B3O3N (P63/mmc), (10-12) surface, from the bulk band edges / ML-HSE06 / ionization potential 8.50 eV
PdCuZn<sub>4</sub> intermetallic (C2/m) / ML-r2SCAN / elastic shear modulus 36.2 GPa
ML α-In<sub>2</sub>Se<sub>3</sub> (tetrahedral In down) supported on TaS<sub>2</sub> / ML-r2SCAN+rVV10 with HSE06 band edges (remark: this method failed a lab check) / Schottky barrier Φ<sub>n</sub> 1.38 eV
Ni<sub>3</sub>Sn<sub>4</sub> intermetallic (R-3m), neutral V<sub>Ni</sub> center, under nickel-rich conditions / ML-r2SCAN / defect formation energy 0.89 eV
TiO<sub>2</sub>–La<sub>2</sub>O<sub>3</sub> glass (71.8 mol% TiO<sub>2</sub>, 28.2 mol% La<sub>2</sub>O<sub>3</sub>) / ML-r2SCAN with HSE06's shift (remark: a learned potential made the glass; this method failed a lab check) / predicted Tauc bandgap E<sub>g</sub> 4.45 eV
La2Al2Si3 (C2/m) / ML-r2SCAN, quasi-harmonic to first order / r2SCAN-calculated average linear thermal expansivity at T = 300 K 10.2 ×10⁻⁶ K⁻¹
I4/mmm Na4OI2(001) on I41/amd BaCu2O2(001) / ML-r2SCAN+rVV10 with HSE06 band edges / valence band offset E<sub>v</sub>(film) − E<sub>v</sub>(substrate) -0.84 eV
Sn3Te2Se (Cc) / ML-r2SCAN+rVV10 / isotopically pure average lattice thermal conductivity at 300 K (r2SCAN, BTE) 1.01 W/mK